However they are worded, all statements below give machine-learned estimates of the named method's results, not calculations or measurements. Some random noise has been added.

Note on the first-neighbour pair formed by Cr occupying one Si site and a vacant Si site in Si3N4: pair binding energy (neutral charge states, negative if unbound) with ML-predicted HSE06 is 2.8 eV.
ML-predicted HSE06 puts the association energy (energy released on pairing, with all species neutral) for the H interstitial with the Mn interstitial as its nearest neighbour in ZnO at 1.3 eV.
Within ML-predicted HSE06, the pair binding energy for the nearest-neighbour pair of the Sn-on-C substitution and Nb substituting for C in C (Fd-3m) (remark: all defects neutral) comes to -0.3 eV.
In ML-predicted HSE06, the binding energy (neutral pair relative to its separate neutral parts, positive if bound) associated with a single Li interstitial directly beside one Se atom in place of a host O atom in GeO2 (P42/mnm) is -0.3 eV.
For Zr on the Ga sublattice with the W_i defect as its nearest neighbour in GaSb (F-43m), we find the ML-predicted HSE06 neutral binding energy (referenced to the two isolated neutral defects, positive if pairing is favoured) to be 1.4 eV.
We consider a complex of Se on a host lattice site and one Nb atom in an interstitial position at nearest-neighbour separation in C, for which the ML-predicted HSE06 neutral complex binding energy is about 1.2 eV.
If you need the neutral complex binding energy for substitutional Fe on the Zn site and the Te_O substitutional defect side by side in wurtzite ZnO, ML-predicted HSE06 gives about 0.49 eV.
[ML-predicted HSE06] The pair binding energy (neutral charge states, negative if unbound) for Mn substituting for Al directly beside an interstitial vanadium atom in wurtzite AlN is 2.20 eV.
This section concerns one H atom adsorbed on the sheet with the Na adatom as its nearest neighbour in monolayer WSe2, whose pair binding energy (neutral charge states, negative if unbound) in ML-predicted HSE06 is 1.2 eV.
Note that the ML-predicted HSE06 defect binding energy (pair and separate parts all uncharged, positive means bound) for H occupying one O site paired with B at a site normally held by Be at nearest-neighbour distance in BeO is about 3.6 eV.
For the pair binding energy (neutral charge states, negative if unbound) of the Au interstitial with the Pd interstitial as its nearest neighbour in ZrSiO4 (I41/amd), ML-predicted HSE06 yields 2.87 eV.
In the ML-predicted HSE06 description of substitutional Br on the Sb site immediately neighbouring an interstitial Ru atom in GaSb (remark: all defects neutral), the pair binding energy is 0.8 eV.
Note that the ML-predicted HSE06 complex binding energy (sum of the two neutral formation energies minus that of the neutral pair) for interstitial Li next to one Br atom in place of a host Sb atom in zinc-blende GaSb is about 0.4 eV.
The predicted neutral complex binding energy for W on the Zn sublattice paired with the Mg_Zn substitutional defect at nearest-neighbour distance in ZnTe, using ML-predicted HSE06, is about 0.8 eV.
Question: For a pair of adjacent defects in WSe2 (P63/mmc) comprising interstitial Cu and N on the Se sublattice, what is the pair dissociation energy (energy needed to split the neutral pair into isolated neutral defects) in ML-predicted HSE06? Answer: about 2.1 eV.
According to ML-predicted HSE06, the association energy (energy released on pairing, with all species neutral) for a pair of adjacent defects in monolayer MoS2 comprising Na on the Mo sublattice and a vacancy on the Mo sublattice equals 0.95 eV.
Modelling Sr at a site normally held by Zr paired with one W atom in place of a host Zr atom at nearest-neighbour distance in ZrO2 with ML-predicted HSE06, one finds that the pair stabilization energy (energy saved by combining two neutral defects into a neutral complex) is 2.29 eV.
For the neutral binding energy (referenced to the two isolated neutral defects, positive if pairing is favoured) for the nearest-neighbour configuration of Pd at an interstitial site and C on the S sublattice in bulk 2H-MoS2, the ML-predicted HSE06 value is 1.9 eV.
